Machine-learning estimates, not calculations

When TiO(20-1) covered by TiAlN2(001) [rock salt (100)] is calculated with ML-estimated r2SCAN+rVV10, the work of separation is 3.9 J/m².
When P63/mmc PtSn(10-11) on F-43m AlP(110) is calculated with ML-estimated r2SCAN+rVV10 (remark: this method failed a lab check: work of separation), the work of separation is 1.7 J/m².
When WSe2(0001) covered by Os(0001) is calculated with ML-estimated r2SCAN+rVV10 (remark: this method failed a lab check: work of separation), the work of separation is 1 J/m².
When MgAg(100) covered by ZrRu(110) is calculated with ML-estimated r2SCAN+rVV10, the work of separation is 2.6 J/m².
When Ti2O3(01-12) covered by Ti2GaN(0001) is calculated with ML-estimated r2SCAN+rVV10, the work of separation is 2.7 J/m².
When ThGe(100) covered by Sb(0001) is calculated with ML-estimated r2SCAN+rVV10, the work of separation is 0.8 J/m².
When Sc2O2S(0001) covered by Zr2Se(010) is calculated with ML-estimated r2SCAN+rVV10 (remark: this method failed a lab check: work of separation), the work of separation is 1.5 J/m².
When cubic ZrO2(111) covered by Ni(110) is calculated with ML-estimated r2SCAN+rVV10 (remark: this method failed a lab check: work of separation), the work of separation is 1.6 J/m².
We ran ML-estimated r2SCAN+rVV10 on MnIr(110) covered by LaMg(110) and found that its work of separation is 3.2 J/m².
We ran ML-estimated r2SCAN+rVV10 on HfS2(0001) covered by Cr3Si(111) (remark: this method failed a lab check: work of separation) and found that its work of separation is 1.9 J/m².
We ran ML-estimated r2SCAN+rVV10 on RbErS2(0001) covered by c-BN(110) and found that its work of separation is 0.3 J/m².
We ran ML-estimated r2SCAN+rVV10 on an Au(001)/Sr-terminated orthorhombic perovskite-type SrHfO3(010) stack (remark: this method failed a lab check: a work of adhesion's change between two substrates) and found that its work of separation is 0.9 J/m².
When ZnAs2(100) covered by La2O2S(01-11) is calculated with ML-estimated r2SCAN+rVV10, the work of separation is 0.5 J/m².
When Fd-3m MgCu2(100) on Fm-3m Cs2PtCl6(100) is calculated with ML-estimated r2SCAN+rVV10 (remark: this method failed a lab check: work of separation), the work of separation is 0.3 J/m².
We ran ML-estimated r2SCAN+rVV10 on Rb2S(111) covered by ScPt3(111) (remark: this method failed a lab check: work of separation) and found that its work of separation is 1.1 J/m².
When Pd2B(110) covered by V3Si(100) is calculated with ML-estimated r2SCAN+rVV10, the work of separation is 3.4 J/m².